crystal	space group	theory	result
VAuZn	P-62m, No. 189	ML-DFT-r2SCAN	interband ε2 (3 eV) 15.3
Sr2Ag2Cu	P-6	ML-DFT-r2SCAN	spin polarisation of current -1 %